The numbers that follow are not calculations or measurements: all are machine-learned estimates of what the specified method would give. Some random noise has been added.

If you need the binding energy (neutral pair relative to its separate neutral parts, positive if bound) for a substitutional Bi atom directly beside one Ti atom in an interstitial position in C, ML-HSE06 gives about 2.0 eV.
In ML-HSE06, the defect-pair binding energy associated with the nearest-neighbour pair of the Hf-on-Ga substitution and Zr on the Ga sublattice in zinc-blende GaAs (remark: all defects neutral) is 0.7 eV.
The entry for Cl on the O sublattice and the Si_O substitutional defect in adjacent positions in the SnO2 (P42/mnm) lattice records the ML-HSE06 neutral complex binding energy as -0.3 eV.
For the O interstitial in the first coordination shell of one C atom in place of a host O atom in Sc2O3 (Ia-3), ML-HSE06 gives the binding energy (drop in energy from two distant neutral defects to one neutral pair) as 3.42 eV.
Entry for one Ag atom in place of a host Ga atom adjacent to interstitial Na in wurtzite GaN: ML-HSE06 neutral-pair binding energy (positive when the pair is more stable than its separate neutral parts) = 3.59 eV.
The table lists the ML-HSE06 neutral-pair binding energy (positive when the pair is more stable than its separate neutral parts) for a complex of an interstitial O atom and the Se_O substitutional defect at nearest-neighbour separation in SiO2 (P3221) as about 1.25 eV.
The ML-HSE06 complex binding energy (sum of the two neutral formation energies minus that of the neutral pair) for one Bi atom in place of a host Sr atom and the V_Sr defect side by side in tetragonal SrTiO3 is 2.9 eV.
The pair binding energy obtained with ML-HSE06 for a defect pair in Hf0.5Zr0.5O2 in hafnia's polar orthorhombic form, with Hf and Zr in alternate (001) planes with an interstitial Cr atom next to W at a site normally held by Zr (remark: all defects neutral) is 4.3 eV.
This section concerns the 1NN complex of the Br_Se substitutional defect with the Mo monovacancy in monolayer MoSe2, whose binding energy (separated minus paired, all defects neutral) in ML-HSE06 is 2.4 eV.
The entry for a pair of adjacent defects in MoS2 (P63/mmc) comprising substitutional As on the S site and an extra Ag atom between lattice sites records the ML-HSE06 pair binding energy (energy of the isolated neutral defects minus that of the neutral pair) as 1.04 eV.
As for the 1NN complex of one N atom in place of a host S atom with one P atom in place of a host S atom in bulk 2H-WS2, the complex binding energy (sum of the two neutral formation energies minus that of the neutral pair) with ML-HSE06 comes out at 0.5 eV.
In ML-HSE06, the binding energy (neutral pair relative to its separate neutral parts, positive if bound) associated with O at an interstitial site captured by the V_O defect in rock-salt MgO is 10.3 eV.
For B occupying one Ge site immediately neighbouring S at a site normally held by O in rutile GeO2, the binding energy (drop in energy from two distant neutral defects to one neutral pair) at the ML-HSE06 level of theory is 1.84 eV.
